Estimates from a network trained on simulations for materials that may not exist:

[ML-r²SCAN] Ti–W–Zr metallic glass (55 at.% Ti, 32 at.% W and 13 at.% Zr) (remark: a learned potential made the glass): density = 9.16 g/cm³
[ML-HSE06] Ca2SnS4 (P-3m1, No. 164), point defect V_S (remark: further charges may be stable): transition level above valence band (0/-1) = 2.30 eV
[ML-r²SCAN] (110)-oriented Ti13Re3Pt16N6 surface (Pm-3m, No. 221): surface energy = 2.39 J/m²
[ML-r²SCAN+rVV10] (0001)-oriented Co2Al3 surface (P-3m1, No. 164): work function = 4.51 eV
[ML-r²SCAN+rVV10] InSCl (R3m), (0001) surface: ionization potential = 7.59 eV
[ML-HSE06+SOC] interface of Si1−xGex (x = 0.0625) with In0.125Ga0.875As0.5625P0.4375, coherently strained to (001)-oriented Si0.65625Ge0.34375 (remark: this method failed a lab check): hole barrier from the first layer into the second = -0.15 eV
[ML-r²SCAN] AgTeO2(YO3) (Pbcn, No. 60): electronic permittivity = 4.10
[ML-r²SCAN+rVV10 with HSE06 band edges] Ir(001)/wurtzite-structured GaN(10−10): electron barrier = 1.65 eV
[ML-r²SCAN+rVV10] Na6Cu7 (R-3m, No. 166): formation energy = 0.16 eV per atom
[ML-r²SCAN] (101)-oriented La2RhP surface (Pnma, No. 62): work function = 2.59 eV
[an ML model of a dielectric-dependent hybrid+SOC] interface of β-Al1.25In0.25Ga0.5O3 with β-Al1.5In0.25Ga0.25O3, coherently strained to (−201)-oriented β-Al0.25In0.25Ga1.5O3 (remark: this method failed a lab check): hole barrier from the first layer into the second = 0.07 eV
[ML-r²SCAN+rVV10] BL FeCoS4 (remark: this method failed a lab check): work of separation = 0.682 J/m²
[ML-r²SCAN with HSE06 band edges] film of V2Ga5 on c-BN(001) (remark: this method failed a lab check): electron barrier = 3.06 eV
[ML-r²SCAN with HSE06's shift] a-In–Se–S (39 at.% In, 21 at.% Se and 40 at.% S) (remark: a learned potential made the glass; this method failed a lab check): estimated Tauc gap = 1.48 eV
[ML-r²SCAN] SnPdBi (P4/nmm), (001) surface: work function = 4.20 eV
[ML-r²SCAN] (111)-oriented Nb6C5N surface (C2/m, No. 12): surface energy = 2.13 J/m²